These calculated values have been blurred a little, so none is exact

Crystal & Symmetry & System & Theory & Result \\
\hline
hexagonal germanium dioxide & - & complex formed by Al substituting for Ge and Si substituting for Ge & approximate HSE & pair binding energy (neutral defects, isolated defects minus complex) 0.38 eV \\
silicon carbide & P6$_{3}$mc, #186 & Ni interstitial migration, 4H, q=0 & approximate HSE & migration energy in the (0 0 1) plane 1.52 eV \\